Machine-learning estimates, not calculations

## Pt(001) on Nb-ended Nb2AlC(0001) (211 MAX structure)
ML-estimated r2SCAN+rVV10 results
remark: this method has passed no lab check, and failed one on pairs that react
ideal work of separation: 6.68 J/m^2

## Sc(0001)–HfSiO4(101) interface
ML-estimated r2SCAN+rVV10 results
remark: this method failed a lab check: a work of adhesion's change between two substrates
ideal work of separation: 2.04 J/m^2

## Ag(111) (Fm-3m) with a Pd2B(010) (Pnnm) overlayer
ML-estimated r2SCAN+rVV10 results
ideal work of separation: 2.17 J/m^2

## Zr(0001)–V-terminated V3Si(001) interface
ML-estimated r2SCAN+rVV10 results
remark: this method has passed no lab check, and failed one on pairs that react
ideal work of separation: 3.96 J/m^2

## C2/m Ga2O3(100) on F-43m LiZnN(110)
ML-estimated r2SCAN+rVV10 results
ideal work of separation: 0.98 J/m^2

## Pbcn Mo2C(101) on P63/mmc NbSe2(0001)
ML-estimated r2SCAN+rVV10 results
ideal work of separation: 2.39 J/m^2

## Ba4Sb2O(101) (I4/mmm) with a Nb(100) (Im-3m) overlayer
ML-estimated r2SCAN+rVV10 results
remark: this method failed a lab check: work of separation
ideal work of separation: 1.32 J/m^2

## Fd-3m ScNi2(111) on R-3m KNdS2(0001)
ML-estimated r2SCAN+rVV10 results
remark: this method failed a lab check: work of separation
ideal work of separation: 0.52 J/m^2

## P42/mnm Bi2MgO6(110) on F-43m ZnS(110)
ML-estimated r2SCAN+rVV10 results
ideal work of separation: 1.36 J/m^2

## BAs(111)A (F-43m) with a Co2FeAl(111) (Fm-3m) overlayer
ML-estimated r2SCAN+rVV10 results
remark: this method failed a lab check: work of separation
ideal work of separation: 3.9 J/m^2

## I4/m Nb4N5(100) on P63/mmc PdTe(10-11)
ML-estimated r2SCAN+rVV10 results
ideal work of separation: 1.79 J/m^2

## PtAl(110) (P2_13) with a WC(10-11) (P-6m2) overlayer
ML-estimated r2SCAN+rVV10 results
ideal work of separation: 4.13 J/m^2